{"formula": "Ca₃AlP₃", "sg": "P6₃/m", "xc": "ML-r2SCAN", "cohesive energy [eV/atom]": 4.0}
{"formula": "Co₂RuGaC", "sg": "P4/mmm", "xc": "ML-r2SCAN", "cohesive energy [eV/atom]": 5.2}
{"formula": "Sc₆In₅Al", "sg": "Cmmm", "xc": "ML-r2SCAN", "cohesive energy [eV/atom]": 3.8}
{"formula": "La2NF", "sg": "R3m", "xc": "ML-r2SCAN", "cohesive energy [eV/atom]": 5.7}
{"formula": "Zr2NbFe5Si2", "sg": "P4/mbm", "xc": "ML-r2SCAN", "cohesive energy [eV/atom]": 5.3}
{"formula": "Hf₂Zr₃C₂BrOF", "sg": "P-6m2", "xc": "ML-r2SCAN", "cohesive energy [eV/atom]": 6.8}
{"formula": "Sc₅Te₂I₇Br₆", "sg": "Fm-3m", "xc": "ML-r²SCAN+rVV10", "cohesive energy [eV/atom]": 3.8}
{"formula": "Na3Al3Sb4", "sg": "I-43d", "xc": "ML-r2SCAN", "cohesive energy [eV/atom]": 2.8}